Estimated by a model fitted to DFT

cubic V₃Ge (111) on an orthorhombic Pd₂B (101) substrate
functional: ML-estimated r²SCAN+rVV10
separation work: 3.8 J m⁻²

tetragonal TaP (101) on a rhombohedral Bi₂Te₃ (0001) substrate
functional: ML-estimated r²SCAN+rVV10
remark: this method failed a lab check: work of separation
separation work: 1.1 J m⁻²

fcc Au (111) on a hexagonal BaAg₅ (0001) substrate
functional: ML-estimated r²SCAN+rVV10
separation work: 2.2 J m⁻²

bcc Na (110) on a cubic Sc₃InN (110) substrate
functional: ML-estimated r²SCAN+rVV10
separation work: 0.8 J m⁻²

P-3m1 Ag2F(01-11) on Cmcm ZrSi(001)
functional: ML-estimated r²SCAN+rVV10
separation work: 2.3 J m⁻²

cubic LaRh₂ (100) on an α-W (110) substrate
functional: ML-estimated r²SCAN+rVV10
separation work: 4.3 J m⁻²

hexagonal LiO (0001) on a monoclinic SrAl₄O₇ (100) substrate
functional: ML-estimated r²SCAN+rVV10
separation work: 1 J m⁻²

TaN (101̄1) (ε-TaN type)–Ce (111) interface
functional: ML-estimated r²SCAN+rVV10
remark: this method has passed no lab check, and failed one on pairs that react
ideal work of separation (W_sep): 3.5 J m⁻²

P3121 BeF2(10-11) on P63/mmc Na3Sb(0001)
functional: ML-estimated r²SCAN+rVV10
separation work: 0.7 J m⁻²

Im-3m Ir3Ge7(110) on P63/mmc Hf3Al3C5(0001)
functional: ML-estimated r²SCAN+rVV10
separation work: 2.9 J m⁻²

anti-anatase-type Mo₂N (001)–Sr (111) interface
functional: ML-estimated r²SCAN+rVV10
remark: this method has passed no lab check, and failed one on pairs that react
ideal work of separation (W_sep): 1.7 J m⁻²

CsCl-type ThTe (111) on a rhombohedral CrBr₃ (0001) substrate
functional: ML-estimated r²SCAN+rVV10
remark: this method failed a lab check: work of separation
separation work: 0.8 J m⁻²